Machine-learning estimates, not calculations

## fluorite CaF2, La on Ca's site next to Zn on Ca's site
ML-predicted HSE06 results
remark: shallow levels aren't counted
position of the +1/-1 level above the VBM: 7.68 eV

## monoclinic ZrO2, Sn_Zr-K_i pair
ML-estimated HSE06 results
remark: shallow levels aren't counted
transition level above valence band (+1/-1): 3.96 eV

## zinc-blende ZnSe (F-43m), In at a site normally held by Zn as a nearest neighbour of Sc occupying one Zn site
ML-predicted HSE06 results
remark: shallow levels aren't counted
transition level above valence band (+2/+1): 2.38 eV

## 4H-SiC, nearest-neighbour configuration of one Al atom in place of a host C atom and the P-on-C substitution
ML-predicted HSE06 results
remark: shallow levels aren't counted
transition level above valence band (+1/0): 1.13 eV

## sapphire (Al2O3), first-neighbour pair formed by the Fe-on-Al substitution and the Hf_Al substitutional defect
surrogate HSE06 results
remark: shallow levels aren't counted
transition level for 0/-1 relative to the VBM: 6.62 eV

## ZB GaAs, one Mo atom in place of a host Ga atom and one F atom in place of a host As atom side by side
ML-predicted HSE06 results
remark: shallow levels aren't counted
energy of the 0/-1 transition above the valence band top: 1.02 eV

## HfZrO4 (Pc), Zr interstitial paired with Br substituting for O at nearest-neighbour distance, an ordered alloy
ML-HSE06 results
remark: shallow levels aren't counted
ε(+3/+1) referenced to the valence band edge: 4.19 eV

## monoclinic HfO2, F on O's site next to interstitial Na
ML-predicted HSE06 results
remark: shallow levels aren't counted
location of ε(-1/-2) above the valence band edge: 5.63 eV

## wurtzite GaN, Hf substituting for Ga next to substitutional Mo on the Ga sublattice
ML-predicted HSE06 results
remark: shallow levels aren't counted
+2/+1 level, VBM-referenced: 2.02 eV

## orthorhombic Si2N2O, Ga occupying one N site and a single Te atom replacing N side by side
ML-estimated HSE06 results
remark: shallow levels aren't counted
transition level above valence band (-1/-3): 6.08 eV

## diamond cubic Si (Fd-3m), Ti_Si substitutional defect directly beside one Al atom in place of a host Si atom
estimated HSE06 results
remark: shallow levels aren't counted
ε(0/-1) referenced to the valence band edge: 0.34 eV

## beta-Ga2O3 (C2/m), La on Ga's site next to Si on O's site
estimated HSE06 results
remark: shallow levels aren't counted
thermodynamic charge transition level (-1/-2) from the valence band: 3.88 eV